Machine-learning estimates for real and hypothetical materials (not simulated directly)

## AgYSrTe2Se (Cmcm)
ML-r2SCAN+rVV10 results
remark: without LO-TO splitting
ω_max(Γ): 176 cm^-1

## GaCsO (C2)
ML-r2SCAN+rVV10 results
remark: without LO-TO splitting
ω_max(Γ): 626 cm^-1